Sn5Mg3 (I4/mmm) | ML-DFT-r2SCAN | ΔEf: 0.02 eV atom⁻¹
SnCu5Zr2(001) slab (Cmce) | ML-DFT-r2SCAN | work function Φ: 4.33 eV